compound & space group & functional & rigidity modulus [GPa] \\
\hline
Na6Li3CoH18Ir2 & P-1 & ML-r2SCAN+rVV10 & 20 \\
Mg4SbP3 & P21 & ML-r2SCAN+rVV10 & 29 \\